In place of calculations or measurements, all entries below give a machine-learned model's estimate of what the named method would yield. Some random noise has been added.

Within estimated hybrid DFT (HSE06), the E_bind (> 0 is attractive) for neutral pair from neutral constituents for Cu on Ge's site next to interstitial Fe in zinc-blende SiGe (F-43m, an ordered alloy) comes to about 1.8 eV.
The estimated hybrid DFT (HSE06) number for the pair binding energy for neutral pair from neutral constituents (energy released on pairing) of the Zr-Br pair (Zr_Ge–Br_Ge) in zincblende SiGe (ordered alloy) is about 1.6 eV.
The short answer is that the estimated hybrid DFT (HSE06) pairing energy for neutral defects (positive if bound) for interstitial Cl next to interstitial N in diamond-cubic Ge (Fd-3m) is 1.3 eV.
In this work, the interstitial detachment energy (cost of moving the added interstitial far from the cluster, all species neutral) for a single titanium interstitial bound to the Sb3V complex in diamond-cubic germanium (Fd-3m) at the estimated hybrid DFT (HSE06) level is 1.59 eV.
For the Ba_{Ge}–Ni_{Ge} center in α-Ge, the pair binding energy (neutral pair from neutral constituents, energy released on pairing) at the estimated hybrid DFT (HSE06) level of theory is about 1.7 eV.
Density functional theory with estimated hybrid DFT (HSE06) puts the incremental interstitial binding energy for an extra gold atom between lattice sites added to the vacancy-dopant cluster C4V in α-Ge (remark: all defects neutral) at about 3.9 eV.
In the estimated hybrid DFT (HSE06) description of N on Si's site next to Pt on Ge's site in zinc-blende SiGe (F-43m, an ordered alloy), the binding energy (positive if they attract) (between neutral defects) is 1.7 eV.
Applied to La on Si's site next to interstitial Nb in zinc-blende SiGe (F-43m, an ordered alloy), estimated hybrid DFT (HSE06) gives the binding energy (positive if they attract) (between neutral defects) as 1.8 eV.
Within the estimated hybrid DFT (HSE06) approximation, the total binding energy (fully separated minus clustered, neutral charge states throughout) for a monovacancy with four Zn substituted in its first shell in Si-I takes the value 6.71 eV.
Estimated binding energy (energy cost of separating the pair) for neutral pair from neutral constituents for the platinum–hafnium complex (Pt_i–Hf_i) in diamond-cubic Ge (No. 227) (estimated hybrid DFT (HSE06)): 1.4 eV.
